{"compound": "WRh2Zn", "space_group": "P4/mmm", "system": "(103) surface", "method": "ML-r²SCAN", "surface energy [J/m²]": 2.5}
{"compound": "AuCrTe₄(010) surface", "space_group": "P2₁/c", "method": "ML-r²SCAN", "surface energy [J/m²]": 0.3}
{"compound": "AgAlSiS₄(310) surface", "space_group": "I4̄", "method": "ML-r2SCAN+rVV10", "surface energy [J/m²]": 0.7}
{"compound": "Au3AsTe4", "space_group": "I-42m", "system": "(111) surface", "method": "ML-r2SCAN+rVV10", "surface energy [J/m²]": 0.3}
{"compound": "Al₂SbAs(211) surface", "space_group": "I4̄2d", "method": "ML-r2SCAN+rVV10", "surface energy [J/m²]": 1.0}
{"compound": "Mg₂CdSe₂S(100) surface", "space_group": "Cmc2₁", "method": "ML-r²SCAN", "surface energy [J/m²]": 0.4}
{"compound": "Ag₁₇S₁₅(111) surface", "space_group": "Pm3̄m", "method": "ML-r²SCAN", "surface energy [J/m²]": 0.4}
{"compound": "Ba₁₂SrCaSc₂I₂O₁₈(101̄0) surface", "space_group": "P31m", "method": "ML-r2SCAN+rVV10", "surface energy [J/m²]": 0.7}
{"compound": "YCa₂O₄(130) surface", "space_group": "Cmcm", "method": "ML-r²SCAN", "surface energy [J/m²]": 0.8}
{"compound": "Sb₂PSe(011̄2) surface", "space_group": "R32", "method": "ML-r2SCAN+rVV10", "surface energy [J/m²]": 0.3}
{"compound": "Ba₄NaSbGe₈B₄O₂₈(100) surface", "space_group": "Fmm2", "method": "ML-r²SCAN", "surface energy [J/m²]": 0.9}
{"compound": "CaSi₂HgPt₃Au₇(0001) surface", "space_group": "P6/mmm", "method": "ML-r²SCAN", "surface energy [J/m²]": 0.8}
{"compound": "Be₁₅MgS₁₆(11̄1) surface", "space_group": "P1", "method": "ML-r²SCAN", "surface energy [J/m²]": 0.6}
{"compound": "Sc3Au2Al4", "space_group": "C2/m", "system": "(001) surface", "method": "ML-r²SCAN", "surface energy [J/m²]": 1.4}
{"compound": "Rb₃PbMg₂F₉(112̄0) surface", "space_group": "P3̄m1", "method": "ML-r²SCAN", "surface energy [J/m²]": 0.5}
{"compound": "SnIr2I2", "space_group": "P-3m1", "system": "(0001) surface", "method": "ML-r2SCAN+D4", "surface energy [J/m²]": 0.1}
{"compound": "In₃GaSn₃HgBi₁₂(110) surface", "space_group": "P4̄3m", "method": "ML-r2SCAN+rVV10", "surface energy [J/m²]": 0.5}
{"compound": "PdTi₇O₁₆(1̄11) surface", "space_group": "P1", "method": "ML-r²SCAN", "surface energy [J/m²]": 1.1}
{"compound": "Sr₄Y₆O₁₂S(103) surface", "space_group": "Fddd", "method": "ML-r2SCAN+rVV10", "surface energy [J/m²]": 1.1}
{"compound": "Co₂IrPd₄(010) surface", "space_group": "Amm2", "method": "ML-r²SCAN", "surface energy [J/m²]": 1.7}
{"compound": "Cr₇As₁₀(100) surface", "space_group": "I4mm", "method": "ML-r²SCAN", "surface energy [J/m²]": 0.9}
{"compound": "Ni₆ZnSn(210) surface", "space_group": "Fm3̄m", "method": "ML-r²SCAN", "surface energy [J/m²]": 1.9}
{"compound": "Bi₂NiTiO₆(202̄5) surface", "space_group": "R3", "method": "ML-r2SCAN+U", "surface energy [J/m²]": 0.9}
{"compound": "YMnBi₂(011̄5) surface", "space_group": "R3̄m", "method": "ML-GGA-PBEsol", "surface energy [J/m²]": 0.6}
{"compound": "BaZrSi₂O₇(100) surface", "space_group": "C2", "method": "ML-r2SCAN+rVV10", "surface energy [J/m²]": 1.3}
{"compound": "Li₃CoFeS₄(001) surface", "space_group": "P1", "method": "ML-r²SCAN", "surface energy [J/m²]": 0.4}
{"compound": "Ba2N", "space_group": "P-3m1", "system": "(0001) surface", "method": "ML-r²SCAN", "surface energy [J/m²]": 0.2}
{"compound": "La₄Sb₆Pb₂W₃S₁₁(421̄) surface", "space_group": "Cm", "method": "ML-r2SCAN+rVV10", "surface energy [J/m²]": 0.7}
{"compound": "La₃GaSb₄(001) surface", "space_group": "I4̄2m", "method": "ML-r2SCAN+rVV10", "surface energy [J/m²]": 0.8}
{"compound": "KTa₃O₈(101) surface", "space_group": "Ibam", "method": "ML-r²SCAN", "surface energy [J/m²]": 1.0}
{"compound": "PdGeSeS₂(011) surface", "space_group": "Imm2", "method": "ML-r²SCAN", "surface energy [J/m²]": 0.3}
{"compound": "WCr₂₂C₆(100) surface", "space_group": "Fm3̄m", "method": "ML-r²SCAN", "surface energy [J/m²]": 2.6}